* Cs2RbSm3S6 (P-1): ML-r2SCAN+rVV10 mean electron effective mass 0.63 m_e
* a-Al2O3–La2O3–Ta2O5 (38 mol% Al2O3, 33 mol% La2O3, 29 mol% Ta2O5): ML-r2SCAN+rVV10 (remark: a learned potential made the glass) density 6.04 g/cm³
* rhombohedral Ir1 Ni1 O6 Sr3 (01-12) (R-3c), from the bulk band edges: ML-HSE06 hybrid DFT ionization energy 3.54 eV
* Ba3Sc4O9 (R32), (0001) surface, from the bulk band edges: ML-r2SCAN meta-GGA ionization energy 2.19 eV
* PdZn deposited on a-HfSiO4: ML-r2SCAN meta-GGA (remark: a learned potential made the glass) unrelaxed work of separation 0.58 J/m²
* In0.6875Ga0.3125As/In0.4375Al0.5625As on GaSb(001): ML-HSE06 + SOC (remark: this method failed a lab check) electron barrier from the first layer into the second 0.69 eV
* orthorhombic Am2 Fr1 Li1 O4 (001) (Cmcm): ML-r2SCAN meta-GGA work function 2.38 eV
* amorphous (SiO2)0.633(CaO)0.256(B2O3)0.067(Al2O3)0.044: ML-r2SCAN+rVV10 (remark: a learned potential made the glass) formation energy -3.04 eV/atom
* orthorhombic Cd2 Hg1 Se1 Te2 (Cmc2_1): ML-HSE06 with spin-orbit coupling where it matters, averaged at 300 K, over all directions mean hole mass in HSE06 0.64 mₑ
* orthorhombic Ge2 Mg1 N6 Sr4 (Fddd), germanium vacancy defect: ML-r2SCAN with HSE06 band edges (remark: further charges may be stable) transition level above valence band (+1/0) 1.81 eV
* monoclinic Cd5 Cl11 Cs1 (C2/m): ML-r2SCAN+rVV10 (remark: without LO-TO splitting) highest zone-center phonon frequency 274 cm-1
* trigonal Co1 Hf3 S6 (0001) (P31m): an ML model of the study of adsorption in HSE06+D4 (starting from r2SCAN+rVV10's structures) adsorption energy of CO by HSE06+D4 -1.17 eV
* La6Ag2In (Fmmm): ML-r2SCAN meta-GGA shear modulus 17.8 GPa
* tetragonal Au1 Ni2 Pd2 Si1 (P4mm): ML-HSE06 hybrid DFT estimated band gap 0.00 eV
* MoB/Ga2AsSb(001) stack: ML-r2SCAN meta-GGA interface energy 1.72 J/m²
* R-3m LaCuO2(01-12) on Pnma SrH2(001): ML-r2SCAN+rVV10 (remark: this method failed a lab check) work of separation 0.89 J/m²
* monoclinic Ag2 Cd1 S2 Si1 Te2 (111) (C2), from the bulk band edges: ML-r2SCAN+rVV10 ionization energy 5.46 eV
* SiO2(101) (P4_32_12)/ZnS(110) (F-43m) junction: ML-r2SCAN+rVV10 with HSE06 band edges valence offset (film less substrate) -2.16 eV
* Ta2Nb2Cu2PdRh (P4/mmm): ML-r2SCAN meta-GGA plasma frequency 4.92 eV
* orthorhombic Ba1 In3 Ir2 (221) (Cmcm): ML-r2SCAN+rVV10 work function 3.62 eV
* monoclinic Bi2 O11 Ti4 (C2/c), promethium incorporated on the bismuth sublattice, in the growth limit that most favours this defect: ML-r2SCAN with HSE06 band edges (remark: further charges may be stable) formation energy with Fermi level in mid gap 0.37 eV
* amorphous (ZnO)0.67(SrO)0.2(TiO2)0.13: ML-r2SCAN+rVV10 (remark: a learned potential made the glass) formation energy -2.19 eV/atom
* NiS(11-20) (R3m) on a ZnS(110) (F-43m) substrate, lattice match 2: ML-r2SCAN+rVV10 (remark: this method failed a lab check) work of separation 0.54 J/m²
* Im-3m Nb(110) on Pnma YAlO3(001): ML-r2SCAN+rVV10 with HSE06 band edges (remark: this method failed a lab check) electron barrier 2.81 eV